The following values are all machine-learning estimates of the named functional's results, rather than calculations or measurements. Some random noise has been added.

This section concerns interstitial Na where amorphous Y2O3 meets SiGe(001) (remark: an idealized interface; a learned potential made the glass), whose interface segregation energy in ML-estimated r²SCAN is about -2.2 eV.
In the case of the amorphous Si0.2Ti0.8O2/SiGe(001) heterointerface hosting an extra O atom between lattice sites (remark: an idealized interface; a learned potential made the glass), the segregation energy per atom (most stable interface position minus a position inside the semiconductor) from ML-estimated r²SCAN is -0.8 eV.
Checked the ML-estimated r²SCAN bulk-to-interface transfer energy (dopant energy at the best interface site minus that in the semiconductor) for Na at an interstitial site at the interface that Si(110) forms with TiAl (L10) (remark: an idealized interface) and got about -2.7 eV.
Checked the ML-estimated r²SCAN interface segregation energy (referenced to the dopant inside the semiconductor, negative if the best interface site attracts it) for an interstitial Pt atom at the interface of Ge(001) with an overlayer of OsB2 (relaxed from COD 1510804) (remark: an idealized interface) and got about -2.1 eV.
Turning to an extra vanadium atom between lattice sites at the interface of Nb3Ir (relaxed from COD 4124664) on Si(111) (remark: an idealized interface), the ML-estimated r²SCAN segregation energy (dopant energy at the best interface site minus that inside the semiconductor) amounts to -2.6 eV.
ML-estimated r²SCAN puts the energy of segregation (dopant at the optimal interface site minus dopant in the semiconductor) for an extra Mo atom between lattice sites in the interfacial region of amorphous La0.8Si0.2O1.6/Si(001) (remark: an idealized interface; a learned potential made the glass) at about 0.0 eV.
According to ML-estimated r²SCAN, the dopant segregation energy (best interface site relative to the semiconductor interior, negative if the interface is preferred) for NiSi2 on Ge(111) with an extra Mo atom between lattice sites at the interface (remark: an idealized interface) equals about -3.8 eV.
Within ML-estimated r²SCAN, the dopant segregation energy (positive if the dopant prefers the semiconductor interior to every interface site) for N on the Si sublattice at the interface between V3B2 and SiGe(001) (remark: an idealized interface) comes to -3.96 eV.
If you need the dopant segregation energy (best interface site relative to the semiconductor interior, negative if the interface is preferred) for a substitutional Se atom at the plane of contact between CaPb3 and Si(001) (remark: an idealized interface), ML-estimated r²SCAN gives about -2.7 eV.
For reference, the ML-estimated r²SCAN segregation energy per dopant atom for P on a host lattice site located at the Si(110)/BaGe6 boundary (remark: an idealized interface) is -1.23 eV.
For the NiGa/SiGe(001) interface with the Ti interstitial (remark: an idealized interface), the energy of segregation (dopant at the optimal interface site minus dopant in the semiconductor) expected from ML-estimated r²SCAN is -2.0 eV.
For an interface between amorphous Y0.8Sr0.2O1.4 and Si(001) containing Ge substituting for Si (remark: an idealized interface; a learned potential made the glass), the segregation energy (negative when the best interface site is more stable than a site inside the semiconductor) at the ML-estimated r²SCAN level of theory is about -0.06 eV.
Our ML-estimated r²SCAN estimate of the dopant segregation energy (best interface site relative to the semiconductor interior, negative if the interface is preferred) for W at an interstitial site at the interface that Si(110) forms with Ca (remark: an idealized interface) is about -2.45 eV.
ML-estimated r²SCAN predicts the interfacial segregation energy (energy at the preferred interface site, taking the semiconductor interior as zero) for one Au atom in an interstitial position at the plane of contact between Pd (fcc) and SiGe(110) (remark: an idealized interface) to be about -3.04 eV.
System: interstitial Pd at the interface between amorphous Sc0.8Y0.2O1.5 and Si(001) (remark: an idealized interface; a learned potential made the glass); functional: ML-estimated r²SCAN; energy of segregation (dopant at the optimal interface site minus dopant in the semiconductor): -0.3 eV.
When a single Zn atom replacing Si at the junction of Nb (bcc) and Si(001) (remark: an idealized interface) is treated with ML-estimated r²SCAN, the segregation energy per atom (most stable interface position minus a position inside the semiconductor) is -2.1 eV.
Property: segregation energy (final minus initial energy as the dopant leaves the semiconductor interior for the best interface site); system: the ScCu/Si(001) heterointerface hosting the Ni_i defect (remark: an idealized interface); ML-estimated r²SCAN value: about -1.6 eV.
